# Approximate values from a learned model

* ErRbSe₃Zn (P1, #1): ML-r²SCAN and r²SCAN+rVV10 high-frequency relative permittivity 5.02